These calculated values have been blurred a little, so none is exact

Compound, Space group, Case, Theory, Remark, Result
In2O3, Ia-3, "Be migration by the interstitial mechanism, bixbyite, charge +2", approximate r2SCAN, -, three-dimensional migration energy 1.51 eV
WS2, P63/mmc, "Cl migration by the vacancy mechanism, bulk 2H, on S's site, paired with a vacancy of S, charge +1", approximate HSE06, At the highest saddle the closed shell isn't the lowest electronic state, Em (along [1 0 0] and possibly other directions) 3.94 eV
Si (elemental silicon), "Fd-3m, No. 227", "migration of the In_Si–V_Si pair, diamond-cubic, charge state -1", approximate r2SCAN, "In r2SCAN, at the lowest form, the triplet lies only +0.02 eV from the closed shell before it relaxes, and it has a path only in the smaller cell", three-dimensional migration energy 2.31 eV
SiC (carborundum), "F-43m, No. 216", "migration of the P_Si–V_Si pair, 3C, charge state 0, unpaired electrons: 1", approximate r2SCAN, -, three-dimensional migration energy 4.36 eV